Surrogate-model predictions for known or invented materials (not simulated directly)

When a Mo3Os contact on silicon(111) is calculated with ML-r²SCAN, the γ_int is 0.5 J/m².
When Pd3Tl2S2 (space group R-3m) is calculated with ML-r²SCAN, the Drude plasma energy ħΩ_p is 2.8 eV.